Approximate values from a learned model for known or invented materials.

* I41/amd ThSiO4(100) on Pm-3m Ca3BiN(100): ML-r2SCAN+rVV10 (remark: this method failed a lab check) work of separation 1.3 J/m²
* BaTe(100) (Fm-3m) deposited on SrF2(111) (Fm-3m): ML-r2SCAN+rVV10 (remark: this method failed a lab check) work of separation 0.4 J/m²
* SrO2(001) (I4/mmm) deposited on CuGaS2(110) (I-42d): ML-r2SCAN+rVV10 (remark: this method failed a lab check) work of separation 0.5 J/m²
* LaSe(100) (Fm-3m) deposited on CuRhO2(10-14) (R-3m): ML-r2SCAN+rVV10 (remark: this method failed a lab check) work of separation 2.7 J/m²